Within ML-r²SCAN, Ni2In on In2AsP(110) is found to have an interface energy per unit area of 0.25 J/m^2.